Surrogate-model predictions

monoclinic ZrO2, nearest-neighbor pair of a S_O substitution and carbon replacing a zirconium atom by ML-predicted HSE06 (remark: shallow levels aren't counted) → +6/+4 level relative to the VBM 0.81 eV